## Na2Pb3ZrS6 (C2/m)
ML-r2SCAN+rVV10 results
mean electron mass: 0.94 m_e

## gallium vanadate (GaVO₄) (P2₁)
ML-r²SCAN results
mean electron mass: 5.6 m_e

## Tl3CrF6 (P21/c)
ML-r2SCAN+U results
mean electron mass: 0.79 m_e

## C20H28N2O10 (I-4)
ML-r2SCAN+rVV10 results
mean electron mass: 10.6 m_e

## K₂YSbTe₄ (P2/m)
ML-r2SCAN+rVV10 results
mean electron mass: 0.31 m_e

## BaSrAuN (R3m)
ML-r²SCAN results
mean electron mass: 0.31 m_e

## copper cobaltite (CuCo₂O₄) (Cm)
ML-r2SCAN+U results
mean electron mass: 4.4 m_e

## AlIn₂Ir₃S₁₀ (Pnma)
ML-r²SCAN results
mean electron mass: 1.06 m_e

## Cd₃Fe₂Cu₂Bi₃O₁₀F₅ (P1̄)
ML-r2SCAN+rVV10 results
mean electron mass: 13.4 m_e

## Al₃Cr₃Mo₅O₂₄ (P3̄)
ML-r²SCAN results
mean electron mass: 11.6 m_e

## LiBaN (P6̄m2)
ML-r2SCAN+rVV10 results
mean electron mass: 0.34 m_e

## Ba₄HfSb₄ (P4₂/nmc)
ML-r2SCAN+rVV10 results
mean electron mass: 0.74 m_e

## ThZrN2Te (P21/m)
ML-r²SCAN results
mean electron mass: 1.01 m_e

## CePuO₅ (C2/c)
ML-r²SCAN results
mean electron mass: 7.3 m_e

## Ba5Sm8Zn4O21 (I4/m)
ML-r2SCAN+U results
mean electron mass: 2.07 m_e

## Ta₃SI₄Cl₃ (P3m1)
ML-r2SCAN+rVV10 results
mean electron mass: 2.29 m_e

## MnS₄(PO₄)₆ (R3̄)
ML-r2SCAN+U results
mean electron mass: 1.80 m_e

## Rb₂Pb₂Zr₂O₇ (P2₁2₁2₁)
ML-r²SCAN results
mean electron mass: 1.17 m_e

## Mg₄O₃S (Pmm2)
ML-r2SCAN+rVV10 results
mean electron mass: 0.36 m_e

## Tl2Sb2O(PO4)2 (Pc)
ML-r²SCAN results
mean electron mass: 0.97 m_e

## Al₃CrCu₂GeS₈ (P1̄)
ML-r²SCAN results
mean electron mass: 3.5 m_e

## Cs₃Ta₄Ti₂N₃O₁₁ (P2₁/c)
ML-r²SCAN results
mean electron mass: 1.52 m_e

## Cs2UGa2CoCl11 (I4/mmm)
ML-r2SCAN+U+rVV10 results
mean electron mass: 14.6 m_e

## Ba₆Si₂O (P2₁/c)
ML-HSE06 with spin-orbit coupling where it matters, over all directions results
mean electron mass: 0.53 m_e

## Li5Hf2Sn3Rh5O20 (P1)
ML-r²SCAN results
mean electron mass: 1.84 m_e

## Ge₁₂H₃₂S₂Si₄ (P1̄)
ML-r2SCAN+rVV10 results
mean electron mass: 0.97 m_e

## NiHf₂O₆ (P1̄)
ML-r2SCAN+U results
mean electron mass: 1.85 m_e

## Sc2Zr2O7 (Fd-3m)
ML-HSE06 with spin-orbit coupling where it matters results
mean electron mass: 0.81 m_e

## CsZnScF6 (P312)
ML-r²SCAN results
mean electron mass: 0.66 m_e

## La7TaBi10O28 (P21)
ML-r²SCAN results
mean electron mass: 0.83 m_e

## KBr₂Cl (Cm)
ML-r2SCAN+rVV10 results
mean electron mass: 0.90 m_e

## C29H29BrO8S2 (P1)
ML-r2SCAN+rVV10 results
mean electron mass: 11.7 m_e